At the ML-r2SCAN+rVV10 level, BaO(001) covered by TiN(001) (remark: this method failed a lab check) shows a work of interfacial separation per unit area of 0.73 J/m². At the ML-r2SCAN+rVV10 level, Sn(100) on TiAl-ended Ti3AlC(001) (antiperovskite structure) (remark: this method failed a lab check) shows a work of interfacial separation per unit area of 2.04 J/m². According to ML-r2SCAN+rVV10, Pt(111) on TiB(210) (FeB structure) (remark: this method failed a lab check) has a work of interfacial separation per unit area of 5.04 J/m². According to ML-r2SCAN+rVV10, La-terminated La2SiO5(010) covered by Tl(0001) (remark: this method failed a lab check) has a work of interfacial separation per unit area of 0.51 J/m².